compound  theory  remark  static dielectric constant ε_0
amorphous Ga48In40Zn12 oxide  ML-r2SCAN meta-GGA  a learned potential made the glass  14
melt-quenched amorphous W0.53Sn0.3Zn0.17O2.36  ML-r2SCAN meta-GGA  a learned potential made the glass  12